Surrogate-model predictions

MoP(10-11) grown on CaB2O4(001)
functional: ML-predicted r2SCAN+rVV10
remark: this method failed a lab check: work of separation
W_sep: 0.74 J/m²